amorphous SiO2/HfO2 with an oxide layer of 50% In and 50% Pa, at 3.6×10¹⁴ cations/cm² was studied in ML-r2SCAN (remark: a learned potential made the glass; this method failed a lab check; the HfO2 is largely crystalline), where its change in threshold voltage equals -0.138 V.

Within ML-r2SCAN, LiLaSbH [C2/c] is found to have an electron effective mass m* of 0.43 m₀.

a (012)-oriented DyPaNi2B8 surface [Pmc21] was studied in ML-r2SCAN, where its electron work function equals 3.98 eV.

Within ML-r²SCAN+rVV10, CsLiNb3GaSe3F11 [Cm] is found to have a predicted band-gap energy of 0.66 eV.

Within ML-r²SCAN+rVV10, melt-quenched amorphous GeO2–ZrO2–Ta2O5–HfO2 (35.8 mol% GeO2, 31.2 mol% ZrO2, 15.6 mol% Ta2O5, 17.3 mol% HfO2) (remark: a learned potential made the glass) is found to have a mass density of 6.22 g cm⁻³.

PtRh2S4 [C2/m] was studied in ML-r²SCAN+rVV10, where its heat of formation equals -0.49 eV atom⁻¹.

Within ML-r2SCAN, LaIn2Ni7C4 [Amm2] is found to have a resistivity ρ at 300 K of 50 uOhm cm.

Within ML-HSE06, a substitutional nickel impurity at the bismuth site (Ni_{Bi}) in ErBi2O4Cl [P4/mmm] (remark: further charges may be stable; 4f levels left out) is found to have a trap level Et − Ev (+1/0) of 0.04 eV.